Task: estimate the ML-r2SCAN result for Cr3Nb on amorphous ZrO2 with 4.5 O/nm² between them (remark: a learned potential made the glass; this method failed a lab check).
Answer: effective workfunction Φ_eff 4.1 eV

Q: What does ML-HSE06 give for amorphous aluminum silicon oxynitride (Si/(Al+Si) = 0.47, N/(N+O) = 0.18) (remark: a learned potential made the glass)?
A: The estimated bandgap with tail states is 4.6 eV.

Task: estimate the ML-r2SCAN result for orthorhombic Sc₃Zn₈AsRu₂ in Cmmm.
Answer: unscreened plasma frequency 2.9 eV

Task: estimate the ML-r2SCAN with HSE06 band edges result for Cl on the O site (Cl_O) in monoclinic In₂Cu₂O₅ in P2/c (in the growth that favours it most) (remark: further charges may be stable).
Answer: defect formation enthalpy with the Fermi energy at midgap 1.5 eV

Task: estimate the ML-HSE06 result for a (141) slab of orthorhombic AlLiK₂P₂ in Ibam (from the bulk band edges).
Answer: ionization potential (IP) 3.7 eV

Q: What does ML-r2SCAN+U give for monoclinic TiCoBi₂O₆ in P2₁/c?
A: The effective mass of holes is 2.4 m₀.

Q: What does ML-r2SCAN give for monoclinic Mo₂Zr₂C₃ in C2/m?
A: The unscreened plasma frequency is 4.0 eV.

Task: estimate the ML-HSE06+SOC result for Al0.125Ga0.875As0.375Sb0.625/In0.75Al0.25P on GaAs(001) (remark: this method failed a lab check).
Answer: conduction band offset Ec(In₀.₇₅Al₀.₂₅P) − Ec(Al₀.₁₂₅Ga₀.₈₇₅As₀.₃₇₅Sb₀.₆₂₅) 0.0 eV

Task: estimate the ML-r2SCAN+rVV10 result for a (0001) slab of rhombohedral Sn₆TeO₆F₆ in R-3.
Answer: ionization potential (IP) 6.2 eV

Task: estimate the ML-r2SCAN result for orthorhombic Cu₄LaSr in Immm.
Answer: unscreened plasma frequency 4.3 eV

Task: estimate the ML model of the study of a defect (r2SCAN, against HSE06's band edges) result for Yb on the Ga site (Yb_Ga) in tetragonal GaZn₂CuTe₄ in I-42m (remark: further charges may be stable).
Answer: formation energy of the defect with the Fermi level at mid-gap, under growth conditions that favour it 1.2 eV

Q: What does ML-r2SCAN give for Ac4O4P3 in Amm2 (remark: without LO-TO splitting)?
A: The highest phonon wavenumber at q = 0 (without LO–TO splitting) is 533 cm^-1.

Q: What does ML-r2SCAN+rVV10 give for orthorhombic PdBa₃ in Pnma?
A: The bulk modulus K is 14 GPa.

Task: estimate the ML-r2SCAN+rVV10 result for orthorhombic Cs₆H₄S in Cmcm.
Answer: effective mass of holes 2.9 m₀

Q: What does ML-r2SCAN+U give for monoclinic ScFeCaO₄ in P2₁/c?
A: The average linear thermal expansion coefficient at 300 K is 9 ×10⁻⁶ K⁻¹.

Task: estimate the ML-r2SCAN result for orthorhombic NiMoC₂ in Amm2.
Answer: bulk resistivity at room temperature 29 μΩ-cm

Task: estimate the ML-r2SCAN result for the Ti₃Pt–SiGe (001) interface.
Answer: specific interface energy γi 0.2 J/m^2

Task: estimate the ML-HSE06+SOC result for the interface of In₀.₅Ga₀.₅As₀.₆₂₅Sb₀.₃₇₅ with In₀.₀₆₂₅Ga₀.₉₃₇₅As₀.₃₁₂₅Sb₀.₆₈₇₅, pseudomorphic on InAs(001) (remark: this method failed a lab check).
Answer: valence band offset Ev(In₀.₅Ga₀.₅As₀.₆₂₅Sb₀.₃₇₅) − Ev(In₀.₀₆₂₅Ga₀.₉₃₇₅As₀.₃₁₂₅Sb₀.₆₈₇₅) -0.2 eV

Q: What does ML-RPBE give for a (110) slab of tetragonal Al₂CoZn in P4/mmm?
A: The RPBE ΔE_ads(*N) is -0.3 eV.

Q: What does ML-r2SCAN give for the (112) surface of Sc5Pu4Te in I4/mmm?
A: The work function is 3.1 eV.

Q: What does ML-r2SCAN give for Zr5Ge3 on β-Ga2O3(100)?
A: The specific interface energy γi is -2.3 J/m^2.

Q: What does ML-r2SCAN give for Ni with Bi in solid solution (900 K)?
A: The segregation free energy at grain boundaries (ΔF_seg) is -1.1 eV.

Q: What does ML-HSE06 give for monoclinic ScLaCa₂S₄ in P2/m?
A: The estimated electronic band gap is 0.0 eV.

Q: What does ML-r2SCAN give for amorphous Fe₀.₇Si₀.₁₇Zr₀.₀₉Ga₀.₀₄ (remark: a learned potential made the glass)?
A: The formation energy per atom (E_form) is -0.1 eV atom⁻¹.

Task: estimate the ML-r2SCAN+rVV10 with HSE06 band edges result for Li on Cd's site in AgCdAlTe3 in Cm (in the growth that favours it most) (remark: further charges may be stable).
Answer: defect formation enthalpy with the Fermi energy at midgap -0.1 eV

Task: estimate the ML-r2SCAN result for a neutral Pt vacancy in Mn2RuPt9 in P4/mmm (Pt-rich).
Answer: defect formation energy 1.4 eV

Task: estimate the ML-r2SCAN result for tetragonal GaY₂N₃ in I4₁cd.
Answer: static k value 35

Task: estimate the ML-r2SCAN+rVV10 result for hexagonal HgRb₆S₄ in P6₃mc.
Answer: E_f -1.1 eV atom⁻¹

Q: What does ML-r2SCAN+rVV10 give for a film of Sn (100) on MnP-structured IrSi (010) (remark: this method failed a lab check)?
A: The interfacial cleavage energy is 2.2 J/m^2.

Task: estimate the ML-r2SCAN+rVV10 result for orthorhombic TaCaNaKAs₃ in Pnma.
Answer: shear modulus 16 GPa

Task: estimate the ML-r2SCAN and HSE06 result for HfMgNiO4 in P-1.
Answer: optical permittivity ε_opt 3.8

Q: What does ML-HSE06 give for Cr on the Te site (Cr_Te) in tetragonal Be₅Te₃Se₂ in I-4m2 (remark: further charges may be stable)?
A: The E(-1/0) - E_VBM is 1.3 eV.